cubic SnIrFeHf [F-43m] by ML-r2SCAN → plasma frequency 2.89 eV
interface of Al<sub>0.8125</sub>In<sub>0.1875</sub>P with Ga<sub>0.8125</sub>In<sub>0.1875</sub>As, coherently strained to (001)-oriented GaAs by ML-HSE06 + SOC (remark: this method failed a lab check) → valence band lineup (In<sub>0.1875</sub>Al<sub>0.8125</sub>P measured from In<sub>0.1875</sub>Ga<sub>0.8125</sub>As) -0.93 eV
RhPb<sub>2</sub> on top of GaSb(110) by ML-r²SCAN with HSE06 band edges (remark: this method failed a lab check) → n-type barrier height 0.42 eV
Pt(111) on top of ZnO(11−20) (wurtzite structure) by ML-r²SCAN+rVV10 with HSE06 band edges → n-type barrier height 0.63 eV
tetragonal Al<sub>2</sub>GaTi<sub>2</sub> [P4/m] by ML-r2SCAN → bulk modulus 118 GPa
AcAu4Zn6 [P-6m2], (21-30) surface by ML-r2SCAN → E<sub>surf</sub> 1.00 J/m^2
monoclinic C<sub>10</sub>H<sub>14</sub>Cl<sub>4</sub>NiN<sub>4</sub> [C2/c], neutral N vacancy (V<sub>N</sub>), nitrogen-rich environment by ML-r²SCAN+rVV10 → E<sub>f</sub> 2.78 eV
Ac12Th6AuI4 [R-3m] by ML-r²SCAN+D4 → heat of formation -0.47 eV per atom
a-Tm<sub>0.9</sub>V<sub>0.1</sub>O<sub>1.6</sub>/Ge gate stack by ML-r²SCAN with hybrid band edges (remark: a learned potential made the glass; this method failed a lab check; 4f levels left out) → electron tunneling barrier 2.35 eV
AgGaSiS4 [I-4], at 300 K by ML-r²SCAN+rVV10 → lattice thermal conductivity without isotope scattering 2.70 W/m·K
trigonal Y<sub>2</sub>O<sub>2</sub>S(01-12) [P-3m1] by ML-r2SCAN → E<sub>vac</sub> − E<sub>VBM</sub> 5.45 eV
interface of Ge<sub>0.8125</sub>Si<sub>0.1875</sub> with AlP<sub>0.1875</sub>As<sub>0.8125</sub>, coherently strained to (001)-oriented GaP by ML-HSE06 + SOC (remark: this method failed a lab check) → valence band lineup (Si<sub>0.1875</sub>Ge<sub>0.8125</sub> measured from AlAs<sub>0.8125</sub>P<sub>0.1875</sub>) 1.20 eV
a-Al<sub>2</sub>O<sub>3</sub>/In<sub>3</sub>Ru interface by ML-r2SCAN (remark: a learned potential made the glass) → work of adhesion W<sub>ad</sub> for rigid separation 0.44 J/m^2
orthorhombic Ag<sub>2</sub>BaSnS<sub>4</sub>(010) with an orthorhombic Ca<sub>2</sub>SiO<sub>4</sub>(100) overlayer by ML-r²SCAN+rVV10 with HSE06 band edges → valence band lineup (Ca<sub>2</sub>SiO<sub>4</sub> measured from Ag<sub>2</sub>BaSnS<sub>4</sub>) -1.91 eV
fcc Cu(100) deposited on cubic LiCl(100) by ML-r²SCAN+rVV10 (remark: this method failed a lab check) → separation work 0.44 J/m^2
tetragonal Cu<sub>2</sub>RhTi<sub>2</sub>(112) [P4/nmm] by ML-r2SCAN → vacuum work function 4.19 eV
orthorhombic Sn<sub>2</sub>Rh<sub>2</sub>Sc(111) [Pmmn] by ML-r2SCAN → E<sub>surf</sub> 1.27 J/m^2
Er on top of ZnO(000-1) by ML-r2SCAN → interface energy -7.10 J/m^2
BaSr3O4 [Cmmm], N on O's site by ML-r²SCAN with HSE06 band edges (remark: further charges may be stable) → (0/-1) thermodynamic transition level above the valence band edge 2.39 eV
cubic BaSnO<sub>3</sub>(110) covered by trigonal HfTe<sub>2</sub>(0001) by ML-r²SCAN+rVV10 with HSE06 band edges (remark: this method failed a lab check) → n-type barrier height 0.03 eV
monolayer HfS2 on ZrSiS by ML-r²SCAN+rVV10 with HSE06 band edges (remark: this method failed a lab check) → n-type barrier height 0.27 eV
W, dilute solid solution of tantalum by ML-r2SCAN → solution energy relative to the elemental solute -0.53 eV
orthorhombic SrB<sub>2</sub>C<sub>2</sub>(010) [Pmmn], from the bulk band edges by ML-r2SCAN → E<sub>vac</sub> − E<sub>VBM</sub> 1.73 eV
amorphous Hf51Al33Si16 oxynitride with 42% N by ML-r²SCAN+rVV10 (remark: a learned potential made the glass) → density ρ 7.03 g/cm³